{"formula": "CsLiCl2", "sg": "Cmcm", "xc": "ML-HSE06", "high-frequency dielectric constant ε_∞": 2.52}
{"formula": "Na2CaGeO4", "sg": "I-4", "xc": "ML-r2SCAN", "r2SCAN electronic dielectric constant": 2.66}